Estimates, from a fitted model

# ML-estimated band gap energy [eV]; ML-estimated formation enthalpy [eV per atom]; ML-estimated Debye temperature [K]; ML-estimated melting point [kelvin]; ML-estimated shear modulus μ [GPa]
Sc0.9Lu0.1I3O9: 4.45, -1.03, 260, 893, 22.3
Tl4B9S9: 2.04, -0.40, 230, 1044, 20.8
Li4.63Ga0.37SeO6: 4.83, -1.95, 530, 1145, 38.0
RbV0.04Y0.96S2: 3.20, -2.12, 290, 1825, 28.4
Na3Mg2In2As3Se11: 1.93, -0.76, 190, 834, 13.3
LiGa(SnS3)2: 2.70, -0.81, 250, 1056, 17.5
Sc4SbSe3S2: 0.73, -1.80, 300, 1689, 35.7
Te1.2MoSe0.8: 1.17, -0.49, 220, 1420, 30.5
Mo0.93Nb0.07S2: 1.79, -0.99, 310, 1549, 39.1
O3OsRb2: 0.51, -1.46, 220, 1160, 20.1
NaSn0.9Si0.1AsS4 (Pnnm): 2.17, -0.62, 220, 755, 11.7
Cs0.08Rb0.92AuI3: 1.09, -0.72, 99, 709, 5.8
Tb4Zr3S12: 1.61, -2.09, 320, 1773, 43.4
Rb3AsO3: 4.04, -1.78, 200, 924, 11.1
GaHo3S6: 2.83, -1.99, 290, 1651, 32.9
VCs3Se4: 1.90, -1.22, 120, 1031, 6.0
ZnGa2FeTe4S: 1.32, -0.49, 220, 1105, 21.8
Rb1.66Fe0.5Ti7.5O16: 2.33, -3.13, 520, 1703, 59
KSbSe4: 1.69, -0.52, 160, 704, 9.1
BaMn1.85Zn0.15Sb2 (I4/mmm, #139): 0.44, -0.63, 210, 1456, 22.4
Rb2TeS3: 2.26, -0.83, 150, 750, 7.7
Ta0.8AgNb0.2GeO5: 3.43, -2.06, 330, 1390, 37.7
MgS0.9Te0.1: 4.39, -1.66, 440, 1760, 38.3
EuTe0.7S0.3: 1.88, -2.07, 200, 1897, 25.9
Tl3Pd0.25Pt0.75Br5: 1.43, -0.73, 110, 628, 7.3
Er2Tl15Sb3Pd2O22: 1.63, -1.31, 190, 1034, 20.7
BaZrS0.9Se2.1 (Pnma, #62): 1.41, -1.96, 240, 1674, 30.0
Pb0.5Ge0.5S: 1.32, -0.47, 190, 976, 17.5
NaHo2Ag3Te5: 1.15, -0.92, 170, 1227, 18.9
AgB5PbO9: 3.25, -2.25, 390, 1137, 34.2
K6Ni2Te3I4Cl18: 1.79, -1.21, 160, 654, 7.5
KBiP1.2V0.8S6 (P21, #4): 1.49, -0.75, 210, 1026, 13.0